A (20-1) slab of LaZr2C4 (C2/m) was studied in ML-r2SCAN+rVV10, where its work function equals 3.02 eV.
Within ML-r2SCAN+rVV10, the (101) surface of CuPd (Cmcm) is found to have a work function of 5.05 eV.
A (010) slab of Mg5Au5Zn2 (C2/m) was studied in ML-DFT-r2SCAN, where its work function equals 4.16 eV.
The (10-10) surface of SnBi4Te4 (P-3m1) was studied in ML-r2SCAN+rVV10, where its work function equals 4.32 eV.
Within ML-DFT-r2SCAN, a (312) slab of Sr3CuIn2Si3 (Cmcm) is found to have a work function of 3.34 eV.
The (131) surface of Sc5ZrZn6 (Cmmm) was studied in ML-DFT-r2SCAN, where its work function equals 3.88 eV.
Within ML-DFT-r2SCAN, the (111) surface of Rb2CsAu7 (Cmmm) is found to have a work function of 2.90 eV.
Within ML-DFT-r2SCAN, the (110) surface of Ba4Pd2O (Pmma) is found to have a work function of 2.24 eV.
A (11-20) slab of Ti2In7 (R3m) was studied in ML-DFT-r2SCAN, where its work function equals 4.17 eV.
A (001) slab of chromium arsenide (Pnma) was studied in ML-DFT-r2SCAN, where its work function equals 4.83 eV.
The (131) surface of Ti4C2Se (Cmcm) was studied in ML-DFT-r2SCAN, where its work function equals 3.56 eV.
A (100) slab of Y2Zr3Pd4 (P41212) was studied in ML-r2SCAN+rVV10, where its work function equals 3.60 eV.